compound; space group; theory; universal anisotropy index A^U
AlAg2GeSe4; Pmn2_1; ML-r²SCAN+rVV10; 1.07